Surrogate-model predictions

Within estimated r2SCAN+rVV10, Sr2NI(10-14) [R-3m] grown on OsAl2(110) [I4/mmm] is found to have a work of separation per unit area of 1.16 J m-2.
CuAu3(110) [Pm-3m] grown on NbGe2(10-10) [P6_222] was studied in estimated r2SCAN+rVV10, where its work of separation per unit area equals 2.66 J m-2.
Within estimated r2SCAN+rVV10, K(110) [Im-3m] grown on Nb2Se(100) [C2/m] is found to have a work of separation per unit area of 0.68 J m-2.
Within estimated r2SCAN+rVV10, I4/mcm Hf2Ge(101) on I41/a CaZnF4(001) (remark: this method failed a lab check: work of separation) is found to have a work of separation per unit area of 1.39 J m-2.
MnO2(110) [P4_2/mnm] grown on CrSi2(10-10) [P6_222] was studied in estimated r2SCAN+rVV10, where its work of separation per unit area equals 2.88 J m-2.
Within estimated r2SCAN+rVV10, PrOI(001) [P4/nmm] grown on MgH2(100) [P4_2/mnm] is found to have a work of separation per unit area of 0.1 J m-2.
Within estimated r2SCAN+rVV10, Pnma TiB(001) on P6/mmm YGa2(10-11) is found to have a work of separation per unit area of 2.86 J m-2.
Within estimated r2SCAN+rVV10, TiAlN2(001) [P4/mmm] [rock salt (100)] grown on Al4CO4(010) [Cmc2_1] (remark: this method failed a lab check: work of separation) is found to have a work of separation per unit area of 1.41 J m-2.
NbP(101) [I4_1md] grown on CaF2(111) [Fm-3m] was studied in estimated r2SCAN+rVV10 (remark: this method failed a lab check: work of separation), where its work of separation per unit area equals 0.64 J m-2.
Pm-3m Ti3AlN(110) on I-42m Cu2ZnSiTe4(110) was studied in estimated r2SCAN+rVV10 (remark: this method failed a lab check: work of separation), where its work of separation per unit area equals 2.91 J m-2.
Within estimated r2SCAN+rVV10, Mg(0001) [P6_3/mmc] grown on HfSiO4(101) [I4_1/amd] (remark: this method failed a lab check: work of separation) is found to have a work of separation per unit area of 1.33 J m-2.
Within estimated r2SCAN+rVV10, PtSn2(110) [Fm-3m] grown on Ta3B2(110) [P4/mbm] is found to have a work of separation per unit area of 3.3 J m-2.